Rough figures, taken from calculations and perturbed at random

At the approximate HSE level, the vacancy–nitrogen complex (Va$_{\mathrm{O}}$–N$_{\mathrm{O}}$) in hafnon (HfSiO$_{4}$) shows a binding energy (positive if they attract) (N_O(0) + v_O(+2) → N_O–v_O(+2)) of 0.79 eV.
According to approximate HSE, Al on Zr's site next to Y on Hf's site in HfZrO4 (space group Pc) (an ordered alloy) (remark: the host may rearrange around Al_Zr–Y_Hf(+1)) has a transition level above valence band (+1/0) of 0.59 eV.
According to approximate HSE, the titanium–nitrogen complex (Ti$_{\mathrm{Hf}}$–N$_{\mathrm{O}}$) in ferroelectric orthorhombic HfO$_{2}$ (remark: the host may rearrange around N_O–Ti_Hf(+5); the host may rearrange around N_O(+5); N_O(+5) may not be converged) has a binding energy (positive if they attract) (N_O(+5) + Ti_Hf(0) → N_O–Ti_Hf(+5)) of 1.78 eV.
At the approximate r²SCAN level, fluorine interstitial migration in corundum Al$_{2}$O$_{3}$ (space group R$\bar{3}$c) (charge state +1) (remark: At the highest saddle the closed shell isn't the lowest electronic state) shows a migration barrier (within the (0 0 1) plane) of 1.89 eV.